LuNbO4 in P1 / ML-DFT-r2SCAN / Young's modulus 177 GPa
Y4Sc4SiGeP2Se4 in Aea2 / ML-DFT-r2SCAN / rms Fermi velocity ⟨v_F²⟩^(1/2) 5.0 ×10⁵ m/s
Al2CrMoO6 in P-3m1 / ML-r²SCAN+U+rVV10 / maximum local magnetic moment 2.3 μB
Mg12Cu5Ir4Pd3Rh6 in Cm / ML-DFT-r2SCAN / ⟨ε2^inter⟩ (800–2500 nm) 45